These calculated values have been blurred a little, so none is exact

Crystal  Space group  Case  Method  Remark  Result
CaF2  Fm-3m  complex of the F interstitial and one Na atom in place of a host Ca atom at nearest-neighbour separation  approximate HSE06  -  binding energy (positive if they attract) (between neutral defects) 0.03 eV
crystalline InGaZnO4, with Ga and Zn ordered in rows  -  zinc vacancy beside gallium on the zinc site  approximate HSE06  the host may rearrange around Ga_Zn–v_Zn(+2); a lower state of Ga_Zn–v_Zn(+2) may be missing  +2/-1 charge-state transition energy above the VBM 0.95 eV
NiSi2  Fm-3m  H migration by the interstitial mechanism, fluorite-type  approximate r2SCAN  The final single points moved r2SCAN's barrier by +0.24 eV, so it depends on the k-points, or on which electronic state a run finds  hopping barrier for long-range diffusion (in all three dimensions) 0.08 eV
α-quartz SiO2  P3221  Ga in place of one Si atom beside a B_Si substitution  approximate HSE06  the host may rearrange around B_Si–Ga_Si(0)  binding energy of the pair in charge state 0 1.57 eV
SiC  F-43m  Sb on the Si site paired with a Si vacancy, q = 0, 3C, unpaired electrons: 1  approximate HSE06  -  long-range migration barrier (in all three dimensions) 5.42 eV
MoS2  P63/mmc  Fe_int^+1, bulk 2H, unpaired electrons: 3  approximate r2SCAN  -  migration enthalpy (within the (0 0 1) plane) 0.66 eV
monoclinic ZrO2  P21/c  substitutional Hf on the Zr sublattice beside a Ge atom occupying a Zr site  approximate HSE06  -  binding energy (positive if they attract) (Ge_Zr(0) + Hf_Zr(0) → Ge_Zr–Hf_Zr(0)) 0.12 eV
cubic InP  F-43m  nearest-neighbour configuration of Si at a site normally held by In and the S-on-P substitution  approximate HSE06  -  binding energy (positive if they attract) (Fermi level at mid-gap) -0.8 eV
HfZrO4  Pc  Sr-on-Hf substitution and C substituting for O side by side, an ordered alloy  approximate HSE06  C_O–Sr_Hf(+4) may not be converged; the host may rearrange around C_O–Sr_Hf(+2)  (+4/+2) level measured from the valence band maximum 3.11 eV
bixbyite In2O3  -  Sn on In's site next to a vacancy of O  approximate HSE06  -  binding energy of the complex formed via Sn_In(+1) + v_O(+1) + e⁻ → Sn_In–v_O(+1) 0.31 eV
zinc-blende ZnTe  -  V_Te-H_i complex  approximate HSE06  v_Te–H_i can rearrange into a lower defect; v_Te can rearrange into a lower defect  charge-neutral pair binding energy 2.17 eV
2H-WSe2  P63/mmc  P_Se-Re_W complex  approximate HSE06  the donor level of Re_W is probably too deep  charge-neutral pair binding energy 1.87 eV
LaAlO3  R-3c  +2 state of diffusing Ag interstitials, rhombohedral, unpaired electrons: 1  approximate HSE06  -  hopping barrier for long-range diffusion (in all three dimensions) 1.46 eV
germanium  -  B on the Ge sublattice paired with an extra F atom between lattice sites at nearest-neighbour distance  approximate HSE06  -  binding energy (attraction positive) for B_Ge(-1) + F_i(-1) → B_Ge–F_i(-2) -0.44 eV
zircon, ZrSiO4  -  La_Zr-N_O complex  approximate HSE06  La_Zr–N_O(+3) may not be converged; the host may rearrange around La_Zr–N_O(+3)  thermodynamic charge transition level (+3/+1) from the valence band 1.65 eV
diamond cubic Si  Fd-3m  nearest-neighbor pair of an extra, interstitial Ni atom and Ga in place of one Si atom  approximate HSE06  -  neutral-state association energy 0.69 eV
monoclinic HfO2  P21/c  nearest-neighbor pair of nitrogen at an oxygen site and magnesium on the hafnium site  approximate HSE06  -  fixed-charge binding energy for Mg_Hf(0) + N_O(+2) → Mg_Hf–N_O(+2) 3.47 eV
hexagonal La2O3  -  Fe interstitial carrying total charge +1, unpaired electrons: 3  approximate r2SCAN  -  migration barrier (within the (0 0 1) plane) 0.88 eV
corundum (Al2O3)  -  first-neighbour pair formed by Zr at a site normally held by Al and C on the O sublattice  approximate HSE06  -  (+3/+2) level measured from the valence band maximum 2.14 eV
GeO2  -  Be(i) carrying total charge +2, rutile  approximate r2SCAN  -  kinetic barrier to long-range diffusion (along [0 0 1]) 0.59 eV
Y2O3  -  Zr_int, q = +2, bixbyite  approximate HSE06  If the spin changes on the way, to 2 unpaired electrons, the barrier in r2SCAN could be as low as 2.01 eV; If the spin changes on the way, to 2 unpaired electrons, the barrier in HSE06 could be as low as 1.94 eV  migration barrier (in all three dimensions) 2.04 eV
wurtzite ZnO  -  Cu_Zn-F_O pair  approximate HSE06  -  binding energy for E_F pinned at mid-gap 0.14 eV
zinc-blende SiGe  -  one Sn atom in place of a host Ge atom directly beside the F_i defect, an ordered alloy  approximate HSE06  Sn_Ge(0) can rearrange into a lower defect; F_i can rearrange into a lower defect  binding energy (positive if they attract) (Sn_Ge(0) + F_i(-1) → Sn_Ge–F_i(-1)) 0.02 eV
hafnon, HfSiO4  -  Ti substituting for Hf immediately neighbouring substitutional La on the Hf site  approximate HSE06  -  ε(0/-1) − E_V 0.97 eV
wurtzite AlN  P63mc  Si on the Al site beside an O_N substitution  approximate HSE06  at or just beyond a band edge in HSE06  CBM-referenced depth of ε(-1/-2) 0.22 eV
rutile SnO2  -  complex of a niobium atom occupying a tin site and antimony in place of one tin atom  approximate HSE06  -  neutral-state association energy -0.02 eV
CoSi2  Fm-3m  Pd_Co–V_Co pair, fluorite-type  approximate r2SCAN  -  rate-limiting migration barrier (in all three dimensions) 2.43 eV
zinc-blende GaAs  -  Be_Ga-V_Ga pair  approximate HSE06  Be_Ga–v_Ga can rearrange into a lower defect  ε(-2/-3) − E_V 0.72 eV
β-Ga2O3  -  N occupying one O site in the first coordination shell of Zn on the Ga sublattice  approximate HSE06  N_O–Zn_Ga(+6) is lower with its parts further apart; N_O–Zn_Ga(+6) may not be converged; the host may rearrange around N_O–Zn_Ga(+4)  position of the +6/+4 level above the VBM 0.28 eV
anatase TiO2  -  Co atom at an interstitial site [+3], unpaired electrons: 2  approximate r2SCAN  -  diffusion barrier (in all three dimensions) 0.97 eV
zinc-blende AlAs  F-43m  vacancy on the aluminum site beside substitutional carbon on the arsenic sublattice  approximate HSE06  C_As–v_Al can rearrange into a lower defect; v_Al can rearrange into a lower defect  equilibrium binding energy at mid-gap -0.5 eV
wurtzite GaN  -  Zn on the Ga site beside an O_N substitution  approximate HSE06  -  pair binding energy for a Fermi level at mid-gap 0.76 eV